ML estimates for possibly hypothetical materials

Compound & Space group & Theory & Bulk modulus (K) [GPa] \\
\hline
ZrVB$_2$ & #38 & ML-DFT (r2SCAN) & 199 \\
PrRuGe$_2$ & #18 & ML-DFT (r2SCAN) & 114 \\
Fe$_2$TaAl & #225 & ML-DFT (r2SCAN) & 242 \\
Ta$_3$NbC$_4$ & #65 & ML-DFT (r2SCAN) & 327 \\
YHfAg4 & C2/m & ML-DFT (r2SCAN) & 102 \\
Y$_2$SbTe$_3$Ru$_4$ & #13 & ML-DFT (r2SCAN) & 105 \\
Tb$_2$Ti$_3$Si$_3$Pd$_3$ & #87 & ML-DFT (r2SCAN) & 129 \\
YAg$_2$Sn & #63 & ML-DFT (r2SCAN) & 82 \\
AuCoF$_5$ & #15 & ML-r²SCAN+U & 36 \\
Li$_4$Ta$_3$SnAsO$_{13}$ & #146 & ML-DFT (r2SCAN) & 100 \\
Be$_3$ZnGa$_2$S$_6$ & #76 & ML-DFT (r2SCAN) & 74 \\
Sr$_5$NiSn$_3$Se$_{15}$ & #44 & ML-r²SCAN+rVV10 & 38 \\